{"formula": "YCeBr6", "sg": "P-6, #174", "xc": "ML-r2SCAN+U", "volume per atom [Å3/atom]": 33.0}